At the ML-r2SCAN+rVV10 with HSE06 band edges level, the LaOS(110) [Cmce]/CaGeN2(110) [I-42d] heterojunction shows an Ev(LaOS) - Ev(CaGeN2) of 0.7 eV. According to ML-r2SCAN+rVV10 with HSE06 band edges, Fm-3m K2Se(111) on I4/mmm Sr4P2O(001) has an Ev(K2Se) - Ev(Sr4P2O) of -1.4 eV. At the ML-r2SCAN+rVV10 with HSE06 band edges level, the Ca3SnO(110) [Pm-3m]/CuCl(100) [F-43m] heterojunction, lattice match 2 shows an Ev(Ca3SnO) - Ev(CuCl) of 2.0 eV. At the ML-r2SCAN+rVV10 with HSE06 band edges level, the HfS2(0001) [P-3m1]/SnSb2Te4(0001) [R-3m] heterojunction shows an Ev(HfS2) - Ev(SnSb2Te4) of -1.7 eV. According to ML-r2SCAN+rVV10 with HSE06 band edges, the NaCl(110) [Fm-3m]/SrTiO3(110) [Pm-3m] heterojunction, lattice match 4 has an Ev(NaCl) - Ev(SrTiO3) of -1.2 eV. According to ML-r2SCAN+rVV10 with HSE06 band edges, the ZrO2(001) [P42/nmc]/Ca2PI(10-14) [R-3m] heterojunction, lattice match 3 has an Ev(ZrO2) - Ev(Ca2PI) of -3.7 eV. At the ML-r2SCAN+rVV10 with HSE06 band edges level, the Si3N4(10-10) [P31c]/Ca4As2O(001) [I4/mmm] heterojunction shows an Ev(Si3N4) - Ev(Ca4As2O) of -2.2 eV. According to ML-r2SCAN+rVV10 with HSE06 band edges, the SrGeTeO6(11-22) [P312]/WSe2(0001) [P63/mmc] heterojunction has an Ev(SrGeTeO6) - Ev(WSe2) of -3.3 eV.